Estimates, from a fitted model

Columns: ML-estimated ionisation energy [eV]; ML-estimated formation enthalpy [eV/atom]; ML-estimated mean atomic volume [Å³]; ML-estimated Vickers hardness H_V [GPa]
Tl4Hf3Se14: 5.31 -0.77 27 1.11
sodium trifluorostannate (space group Pm-3m): 6.63 -2.58 16.4 1.34
Ag3BiSe3: 5.29 -0.20 24 0.90
AgI0.1Cl0.9: 6.79 -0.61 22 0.141
CsHgZr3S3N3: 5.21 -1.46 20 4.75
BaMg0.7Zn0.3SeF: 4.74 -2.59 22 3.12
Rh2Se3: 5.42 -0.46 17.8 5.2
thallium trichloride: 8.84 -0.82 29 0.464
AsSBr: 6.61 -0.34 26 0.52
BaBe2P2: 3.88 -0.85 18.3 5.3
Sb4Rh2S9: 5.39 -0.40 21 1.73
K3Na8SiSb5: 2.86 -0.50 31 1.64
CuCOBr: 6.06 -0.54 19.6 2.00